These calculated values have been blurred a little, so none is exact.

When a (10-12) grain boundary in Ru with O in hole 2 is treated with approximate r2SCAN meta-GGA, the segregation energy per defect is -1.58 eV.
Evaluating the complex binding energy for neutral defects (positive if bound) for Se-site Cl paired with the H interstitial in zinc-blende ZnSe with approximate HSE06 hybrid DFT gives 2.42 eV.
For migration of the P_{N}–V_{N} pair in TiN (Fm-3m, rock-salt), the energy of the highest-lying transition state in which the impurity atom moves at the approximate r2SCAN meta-GGA level of theory is about 3.5 eV.
With the approximate PBE0 functional, the (2-/-) double acceptor level above the valence band for Hf-site W paired with the O self-interstitial in baddeleyite-type HfO2 (remark: W_Hf–O_i(-2) is lower with its parts further apart) works out to about 4.6 eV.
The barrier to migration along the (0 0 1) plane that approximate HSE06 hybrid DFT assigns to Ni migration by the interstitial mechanism in BeO (P63mc, wurtzite, charge 0) is about 0.17 eV.
In this work, the segregation energy relative to bulk germanium for substitutional Pb on Ge or Si sites at the Si0.5Ge0.5/Ge(001) interface (sheet concentration of 1.55×10¹⁴ atoms/cm²) (remark: the alloy is an ordered stand-in) at the approximate HSE06 hybrid DFT level is about 0.0 eV.
Result for I4/mmm Ca2ZnN2(001) on Amm2 BaTiO3(100), approximate r²SCAN+rVV10 with HSE06 band edges level, valence band discontinuity ΔE_v (positive if higher in Ca2ZnN2): about 1.25 eV.
Next is 1L-BiOCl/1L-SrFI (remark: this method failed a lab check: barrier for holes), where approximate r²SCAN+rVV10 with HSE06 band edges puts the valence band discontinuity ΔE_v (positive if higher in SrFI) at about 1.28 eV.
Method: approximate HSE06 + spin-orbit coupling; property: conduction band discontinuity ΔE_c (positive if higher in In0.375Al0.625P); structure: In0.375Al0.0625Ga0.5625P/In0.375Al0.625P on GaAs0.8125P0.1875(001); value: -0.34 eV.
[approximate r²SCAN+rVV10 with HSE06 band edges] The conduction band discontinuity ΔE_c (positive if higher in PtSeS) for PtSeS on MoSeTe is about -1.05 eV.
If you need the (0/+) donor level above the valence band for B-site Mg paired with the H interstitial in h-BN (P63/mmc), approximate HSE06 hybrid DFT gives 1.26 eV.
The short answer is that the approximate r2SCAN meta-GGA free energy of solute segregation to grain boundaries for the Ti(vanadium) alloy at 600 K is about -0.25 eV.
Going by approximate HSE06 hybrid DFT, the complex binding energy for E_F at the CBM (positive if bound) for a Ga-on-Sb antisite defect paired with the Sb vacancy in zinc-blende GaSb (F-43m) (remark: Ga_Sb–v_Sb(-3) can rearrange into a lower defect; the host may rearrange around Ga_Sb–v_Sb(-3); Ga_Sb–v_Sb can rearrange into a lower defect; v_Sb(-1) can rearrange into a lower defect; v_Sb can rearrange into a lower defect) should be 0.3 eV.
In this work, the (4-/2-) transition level below the conduction band for Zr-site Ca paired with Zr-site Ge in m-ZrO2 at the approximate HSE06 hybrid DFT level is about 1.0 eV.
Approximate r2SCAN meta-GGA puts the interface segregation energy with respect to a bulk-like site in Al0.25Ga0.75N for zinc substituted for aluminum or gallium at the interface between Al0.25Ga0.75N and the GaN(0001) substrate (sheet concentration of 2.85×10¹⁴ atoms/cm²) at -0.08 eV.
The approximate HSE06 hybrid DFT number for the (2-/0) transition level below the conduction band of Zr-site Al paired with Zr-site Y in monoclinic ZrO2 (P21/c) (remark: the host may rearrange around Al_Zr–Y_Zr(0)) is about 3.79 eV.
